Calculated results with some random noise added

approximate HSE06 predicts that one Fe atom in an interstitial position with a single Ga atom replacing Si as its nearest neighbour in silicon has a binding energy with the Fermi level at the valence band's top of 0.78 eV.